Estimates, from a fitted model

compound | ML-estimated highest optical mode frequency [cm⁻¹]
Hf0.01Zr2.99Zn3N: 520
PdTe2Cl: 240
K0.3Rb0.7LuS2: 290
CuY4Eu: 160
P6Fe4Cu3O24: 1200
Sr0.94Ba0.06S: 220
Cu4NiP2: 380
ZrTl0.97Rb0.03F5: 600